Estimates, from a fitted model

Columns: ML-estimated phonon thermal conductivity [W/(m K)]; ML-estimated total thermal conductivity [W/(cm K)]; ML-estimated bulk modulus [gigapascals]
GeInSe<sub>3</sub> (R-3, rhombohedral) 1.93 0.0149 38.5
Hf0.0425Nb0.8075CoSb 3.81 0.056 148
Ag<sub>2</sub>O<sub>6</sub>SiSrZn<sub>2</sub> 1.63 0.0126 95
CaEu2Bi2 (P-3m1) 1.35 0.0160 34.5
LaCd3Sb3 1.14 0.0147 45.4
Yb<sub>0.94</sub>Fe<sub>3.6</sub>Ni<sub>0.4</sub>Sb<sub>12.07</sub> 1.20 0.0133 89
CuIn<sub>0.44</sub>Al<sub>0.56</sub>Te<sub>2</sub> 4.26 0.0291 48.1
Ti<sub>0.4</sub>Hf<sub>0.6</sub>SeS 1.78 0.0293 39.8